A fitted model's guesses (not calculations)

We ran ML-r²SCAN on the crystalline titanium carbide/a-HfSiO$_4$ interface, with 4.5 O/nm² at the interface (remark: a learned potential made the glass; this method failed a lab check) and found that its gate electrode EWF is 3.9 eV.